These calculated values have been blurred a little, so none is exact

| Compound | Case | Method | Remark | Result |
|---|---|---|---|---|
| zinc-blende CdTe | As at a Te site paired with P at a Te site | approximate HSE06 | - | binding energy (positive if they attract) (As_Te(-1) + P_Te(-1) → As_Te–P_Te(-2)) -0.06 eV |
| cassiterite (SnO2) | In at a site normally held by Sn adjacent to a vacancy on the O sublattice | approximate HSE06 | - | Fermi-level-dependent binding energy at the conduction band's bottom 0.72 eV |
| polar orthorhombic HfO2 | Al at a Hf site next to F on the O site | approximate HSE06 | the host may rearrange around Al_Hf–F_O(+2); the host may rearrange around Al_Hf(+1) | reaction energy gain for Al_Hf(+1) + F_O(+1) → Al_Hf–F_O(+2) 0.02 eV |
| monoclinic Ga2O3 | one C atom in place of a host O atom immediately neighbouring a single Ga interstitial | approximate HSE06 | C_O–Ga_i(+6) may not be converged | ε(+6/+3) measured down from the conduction band edge 2.51 eV |